The numbers that follow are not calculations or measurements: all are machine-learned estimates of what the specified method would give. Some random noise has been added.

The table lists the ML-estimated r2SCAN+rVV10 work of separation (relaxed separated slabs minus the joined interface, per unit area, with the impurity on its preferred side) for the CuAu(101)/TaB(111) (CrB structure) junction incorporating a sheet density of 1.3e15 F atoms per cm² (remark: this method has passed no lab check, and failed one on pairs that react) as about 0.41 J/m².
For TaSi2 (CrSi2 type) on Ge(111) with Sb on the Ge sublattice at the interface (remark: an idealized interface), the solute segregation energy (energy with the dopant at its preferred interface site less that with it in the semiconductor) at the ML-estimated r2SCAN level of theory is -0.99 eV.
System: the nearest-neighbour configuration of one Hf atom in an interstitial position and a single Fe interstitial in Sc2O3; functional: ML-estimated HSE06; binding energy (drop in energy from two distant neutral defects to one neutral pair): about 1.1 eV.
Here the binding energy (energy released when two neutral defects form a neutral pair) for a defect pair in SiGe, ordered as zinc blende (the real alloy is random) with Ni at an interstitial site next to the Nb interstitial is given by ML-estimated HSE06 as 1.30 eV.
If ML-estimated r2SCAN+rVV10 is used for TiN(001) on N-ended tungsten carbide-type TaN(10-12) with 8.2e14 B atoms per square centimetre trapped beneath the film (remark: this method has passed no lab check, and failed one on pairs that react), the resulting relaxed adhesion energy (work per area to split the interface, minimized over which surface keeps the impurity) is 1.8 J/m2.
Using ML-estimated r2SCAN, we find that the relaxed interfacial work of separation for a film of RuAl(110) on aluminium diboride-type YB2(10-11) with S impurities at 9.5e14 cm⁻² at the interface (remark: not checked against measurements) is about 1.6 J/m².
Note that the ML-estimated HSE06 defect binding energy (pair and separate parts all uncharged, positive means bound) for a single Cu interstitial paired with the Y_Ge substitutional defect at nearest-neighbour distance in SiGe is 2.2 eV.
At the ML-estimated HSE06 level, the binding energy for the Hf_Ga substitutional defect next to the P_As substitutional defect in In0.5Ga0.5As, with In and Ga in alternate (001) planes (the real alloy is mostly random) (remark: all defects neutral) is 0.4 eV.
The ML-estimated r2SCAN interface segregation energy for a single Cl interstitial at the interface of amorphous Zr0.8Sc0.2O1.9 on Ge(001) (remark: an idealized interface; a learned potential made the glass) is about -3.3 eV.
The predicted binding energy for the O_i defect and Ca at a site normally held by Si on neighbouring sites in Si (Fd-3m) (remark: all defects neutral), using ML-estimated HSE06, is 1.8 eV.
ML-estimated HSE06 puts the neutral-state binding energy for an interstitial N atom and P at a site normally held by Si side by side in SiGe at 0.83 eV.
The ML-estimated r2SCAN+rVV10 number for the relaxed work of adhesion of a layer of Mo(110) on a substrate of Sr-ended SrHfO3(101) (orthorhombic perovskite structure) with B at a coverage of 0.44 ML sandwiched between them (remark: this method failed a lab check: a work of adhesion's change between two substrates) is 1.8 J/m2.
Question: For the 1NN complex of the Cl interstitial with interstitial Mo in ZnS (F-43m), what is the neutral-state binding energy in ML-estimated HSE06? Answer: about 3.3 eV.
Result for Pt(001)/tetragonal zirconia-type HfO2(101) with 4.5e14 atoms/cm² of Si between film and substrate (remark: not checked against measurements), ML-estimated r2SCAN level, work of separation after relaxation: 0.91 J/m2.
Going by ML-estimated HSE06, the neutral-state binding energy for a single vacancy and interstitial Ti in adjacent positions in the germanium lattice should be 2.94 eV.
Going by ML-estimated r2SCAN, the bulk-to-interface transfer energy (dopant energy at the best interface site minus that in the semiconductor) for amorphous Hf0.7Al0.3O1.59N0.18 on SiGe(001) with Bi on the Si sublattice at the interface (remark: an idealized interface; a learned potential made the glass) should be 0.0 eV.
